Learned estimates of DFT results for possibly hypothetical materials

Calculations on Rb2Cd2Te2S (Pm) with ML-r2SCAN+rVV10 yield a κL (avg., isotopically pure, 300 K, r2SCAN-BTE) of 0.62 W/(m K).

With ML-r²SCAN, we obtain for Sr₃SiO₅ (P4/ncc, no. 130) a κL (avg., isotopically pure, 300 K, r2SCAN-BTE) of 1.83 W/(m K).

Calculations on Rb4La4Ta7ReO28 (Cm) with ML-r²SCAN yield a κL (avg., isotopically pure, 300 K, r2SCAN-BTE) of 3.3 W/(m K).

With ML-r²SCAN, we obtain for Ba₂CaB₂O₆ (C2/m, no. 12) (T = 300 K) an isotopically pure κph of 2.75 W/(m K).

With ML-r2SCAN+rVV10, we obtain for Ag₈Ga₇InSe₄S₁₂ (C2, no. 5) (T = 300 K) an isotopically pure κph of 0.46 W/(m K).

Calculations on ScCdAgTl₂Te₄ (C2/m, no. 12) with ML-r²SCAN yield a κL (avg., isotopically pure, 300 K, r2SCAN-BTE) of 0.34 W/(m K).

With ML-r2SCAN+rVV10, we obtain for CuGa2SbTe2 (P-4) a κL (avg., isotopically pure, 300 K, r2SCAN-BTE) of 11.3 W/(m K).

With ML-r²SCAN, we obtain for SnSrBa (Pnma, no. 62) (temperature: 300) a κL (avg., isotopically pure, 300 K, r2SCAN-BTE) of 1.08 W/(m K).

Calculations on ZnY₂BaSe₅ (I4/mcm, no. 140) with ML-r²SCAN yield a κL (avg., isotopically pure, 300 K, r2SCAN-BTE) of 1.02 W/(m K).

With ML-r²SCAN, we obtain for Zn₃P₂O₈ (P2₁/c, no. 14) (temperature: 300) a κL (avg., isotopically pure, 300 K, r2SCAN-BTE) of 1.49 W/(m K).

Calculations on In₂Zn₃SeS₅ (R3, no. 146) (T = 300 K) with ML-r²SCAN yield an isotopically pure κph of 7.2 W/(m K).

Calculations on trirutile MgSb₂O₆ with ML-r²SCAN yield a κL (avg., isotopically pure, 300 K, r2SCAN-BTE) of 30.6 W/(m K).

Calculations on Co₃(PO₄)₂·H₂O (P2₁/c, no. 14) (T = 300 K) with ML-r2SCAN+U yield an isotopically pure κph of 3.4 W/(m K).

With ML-r²SCAN, we obtain for BaNaI₃ (Pnma, no. 62) (temperature: 300) a κL (avg., isotopically pure, 300 K, r2SCAN-BTE) of 0.37 W/(m K).

With ML-r²SCAN, we obtain for CsZr₂V₃O₁₂ (R3̄c, no. 167) (T = 300 K) an isotopically pure κph of 1.20 W/(m K).

With ML-r²SCAN, we obtain for NbBaSNO₅ (P4/mmm, no. 123) a κL (avg., isotopically pure, 300 K, r2SCAN-BTE) of 2.88 W/(m K).

Calculations on SrCaTe₂WSe₂ (R3m, no. 160) (T = 300 K) with ML-r2SCAN+rVV10 yield an isotopically pure κph of 1.77 W/(m K).

With ML-r²SCAN, we obtain for CaSrSi (F4̄3m, no. 216) (T = 300 K) an isotopically pure κph of 5.8 W/(m K).

With ML-r²SCAN, we obtain for Er2TiB2O8 (Pna21) (at 300 K) an isotopically pure κph of 5.0 W/(m K).

Calculations on SnAlAgTe₄ (I4̄, no. 82) (T = 300 K) with ML-r2SCAN+rVV10 yield an isotopically pure κph of 2.19 W/(m K).

Calculations on Ga₈Cd₈P₈OS₇ (P1, no. 1) with ML-r²SCAN yield a κL (avg., isotopically pure, 300 K, r2SCAN-BTE) of 7.5 W/(m K).

Calculations on InScBa₂Se₅ (Cmc2₁, no. 36) (temperature: 300) with ML-r²SCAN yield a κL (avg., isotopically pure, 300 K, r2SCAN-BTE) of 1.49 W/(m K).

Calculations on Ga₂ScSm₆Sb₃O₁₈ (Cmm2, no. 35) (T = 300 K) with ML-r²SCAN yield an isotopically pure κph of 2.29 W/(m K).

With ML-r2SCAN+rVV10, we obtain for La₅Li₂Na₃S₁₀ (Amm2, no. 38) (T = 300 K) an isotopically pure κph of 1.81 W/(m K).